* CuHgCdAlTe4 (P-1, triclinic): ML-r²SCAN (remark: without LO-TO splitting) highest zone-center phonon 314 cm⁻¹
* lithium cobalt oxide (LiCoO2) (R-3m, rhombohedral): ML-r2SCAN+U (remark: without LO-TO splitting) highest zone-center phonon 621 cm⁻¹
* CaTi4O9 (P4/n): ML-r²SCAN (remark: without LO-TO splitting) highest zone-center phonon 963 cm⁻¹
* Sr23Ca8AgO32 (P4/mmm): ML-r2SCAN+U (remark: without LO-TO splitting) highest zone-center phonon 493 cm⁻¹
* MnCoTeO6 (P-31m, trigonal): ML-r2SCANh (remark: without LO-TO splitting) highest zone-center phonon 706 cm⁻¹
* CaLuYO4 (Pnma, orthorhombic): ML-r²SCAN (remark: without LO-TO splitting) highest zone-center phonon 636 cm⁻¹
* Ru3Au5 (P-3m1, trigonal): ML-r²SCAN (remark: without LO-TO splitting) highest zone-center phonon 222 cm⁻¹
* Gd2CdZnTi2O9 (P21/c): ML-HSE06 (remark: without LO-TO splitting) highest zone-center phonon 768 cm⁻¹
* Sb3O4F (Cc, monoclinic): ML-r²SCAN (remark: without LO-TO splitting) highest zone-center phonon 760 cm⁻¹
* RbKZn2P2 (P-3m1, trigonal): ML-r2SCAN+rVV10 (remark: without LO-TO splitting) highest zone-center phonon 318 cm⁻¹
* SrMg3SnN4 (Cm): ML-r²SCAN (remark: without LO-TO splitting) highest zone-center phonon 696 cm⁻¹
* BaLaAgTe3 (Cmcm, orthorhombic): ML-r2SCAN+rVV10 (remark: without LO-TO splitting) highest zone-center phonon 143 cm⁻¹
* Cs2NiAs2 (Cmcm, orthorhombic): ML-r2SCAN+rVV10 (remark: without LO-TO splitting) highest zone-center phonon 318 cm⁻¹
* Li6Tl2Bi (P-62m, hexagonal): ML-r²SCAN (remark: without LO-TO splitting) highest zone-center phonon 360 cm⁻¹
* Na2Al5In2Sb3Te7 (Pna21, orthorhombic): ML-r2SCAN+rVV10 (remark: without LO-TO splitting) highest zone-center phonon 374 cm⁻¹
* Sc3InO6 (R-3, rhombohedral): ML-r²SCAN (remark: without LO-TO splitting) highest zone-center phonon 671 cm⁻¹
* Nd(TeO3)N (Pnma, orthorhombic): ML-r²SCAN (remark: without LO-TO splitting) highest zone-center phonon 1126 cm⁻¹
* AuCeO2(BO3) (P21/c, monoclinic): ML-r²SCAN (remark: without LO-TO splitting) highest zone-center phonon 1285 cm⁻¹
* RbBa2NpO5 (Immm, orthorhombic): ML-r2SCAN+U (remark: without LO-TO splitting) highest zone-center phonon 623 cm⁻¹
* MgSe (P42/mnm): ML-r²SCAN (remark: without LO-TO splitting) highest zone-center phonon 328 cm⁻¹
* BaCuF4 (I4/mcm, tetragonal): ML-PBEsol+U (remark: without LO-TO splitting) highest zone-center phonon 496 cm⁻¹
* In2Ga3AlN6 (P1, triclinic): ML-PBEsol (remark: without LO-TO splitting) highest zone-center phonon 676 cm⁻¹
* lithium hexafluorosilicate (Li2SiF6) (P42/mnm, tetragonal): ML-r²SCAN (remark: without LO-TO splitting) highest zone-center phonon 773 cm⁻¹
* PbAs2O6 (P-31m, trigonal): ML-HSE06 (remark: without LO-TO splitting) highest zone-center phonon 739 cm⁻¹